Learned estimates of DFT results for possibly hypothetical materials (not first-principles results):

ML-r2SCAN+rVV10 run on film of MgTiO3(01-12) on TiO2(101) [P4_2/mnm] (remark: this method failed a lab check) finished: work of separation = 2.41 J/m²
ML-r2SCAN+rVV10 with HSE06 band edges run on Ca4Bi2O(001) contacted by TiO(20-1) (remark: this method failed a lab check) finished: electron barrier = 0.38 eV
ML-r2SCAN+rVV10 with HSE06 band edges run on BAsO4(100) contacted by MoP(10-10) (remark: this method failed a lab check) finished: electron barrier = 0.88 eV
ML-r²SCAN run on Sr–GaSb(001) interface finished: interface energy = -3.02 J/m²
ML-r²SCAN run on AlZn3InCu5Pd5 (space group C2/m) finished: estimated band gap = 0.00 eV
ML-r2SCAN+rVV10 run on R-3m CdCl2(0001) on R-3c GaF3(0001), fit 3 (remark: this method failed a lab check) finished: work of separation = 0.12 J/m²
ML-PBEsol+U run on Hg1 Mg2 O18 V6 (space group C2/m) finished: static dielectric constant = 14.3
ML-r²SCAN run on Br1 Cl1 O2 Rb6 (space group Pnma) finished: formation energy = -1.48 eV per atom
ML-r2SCAN+rVV10 with HSE06 band edges run on Fm-3m LiF(100) on I-42d CuGaS2(110) finished: valence offset (film less substrate) = -4.79 eV
ML-r2SCAN+rVV10 run on Al2O3-TiO2-ZrO2-SiO2 glass (molar ratio 44.9:23.2:18.8:13) (remark: a learned potential made the glass) finished: formation energy = -3.27 eV/atom
ML-r²SCAN run on InW4Si10 (space group I4/mcm) finished: shear modulus = 144 GPa
ML-r²SCAN run on LaPd6Si3 (space group P21/c), (102) surface finished: adsorption energy of O by r2SCAN = -1.43 eV